Rough figures, taken from calculations and perturbed at random.

Using approximate r²SCAN, we find that the activation energy for diffusion for Zn migration by the vacancy mechanism in Ru (P63/mmc, hcp, on Ru's site, paired with a vacancy of Ru) is about 4.87 eV.
The approximate r²SCAN activation energy for diffusion for Mo migration by the vacancy mechanism in Co (P63/mmc, hcp, on Co's site, paired with a vacancy of Co) is 2.78 eV.
The activation energy for diffusion for Al migration by the vacancy mechanism in W (Im-3m, bcc, on W's site, paired with a vacancy of W), according to approximate r²SCAN, is 5.64 eV.
In the case of Ge migration by the vacancy mechanism in Au (Fm-3m, fcc, on Au's site, paired with a vacancy of Au), the activation energy for diffusion from approximate r²SCAN is 0.09 eV.
If you need the activation energy for diffusion for V_Ni-mediated Ti_Ni diffusion in cubic Ni (No. 225, fcc), approximate r²SCAN gives about 3.1 eV.
